Estimated by a model fitted to DFT

[ML-estimated r2SCAN+rVV10] Pnma FeB(001) on P42/mnm GeO2(100) (remark: this method failed a lab check: work of separation): W_sep = 1.43 J m-2
[ML-estimated r2SCAN+rVV10] LaSe (100)/Sr2Sn (001) (remark: this method failed a lab check: work of separation): W_sep = 0.84 J m-2
[ML-estimated r2SCAN+rVV10] Cmcm La3TaO7(110) on C2/c MgGeO3(11-1): W_sep = 2.09 J m-2
[ML-estimated r2SCAN+rVV10] HgF2 (100)/CaO (100): W_sep = 1.39 J m-2